ML estimates for materials that may not exist:

[ML-r²SCAN] Bi solute in Cu at 450 K: Gibbs energy of GB segregation = -1.05 eV
[ML-r²SCAN] Nb solute in W at 750 K: Gibbs energy of GB segregation = -0.31 eV
[ML-r²SCAN] V solute in W at 600 K: Gibbs energy of GB segregation = -0.18 eV
[ML-r²SCAN] Ca solute in Ta at 600 K: Gibbs energy of GB segregation = -1.18 eV
[ML-r²SCAN] Sn solute in Ru at 550 K: Gibbs energy of GB segregation = -0.70 eV
[ML-r²SCAN] Hf solute in Ti at 400 K: Gibbs energy of GB segregation = -0.15 eV
[ML-r²SCAN] Ga solute in W at 600 K: Gibbs energy of GB segregation = -1.00 eV
[ML-r²SCAN] Zr solute in Ag at 400 K: Gibbs energy of GB segregation = -0.19 eV